Surrogate-model predictions for real and hypothetical materials.

[ML-r²SCAN+rVV10] orthorhombic In₂Ta₂Rb₂K₄O₁₁ (Amm2): estimated VBM–CBM gap = 3.20 eV
[ML-r²SCAN+rVV10] monoclinic Ga₃Tl₂MgK₃Br₂₀ (C2/m): estimated VBM–CBM gap = 1.56 eV